formula  symmetry  theory  work function [eV]
monoclinic W2Hf3Si3C (0 2 1) surface  C2/m, No. 12  ML-r²SCAN+rVV10  4.1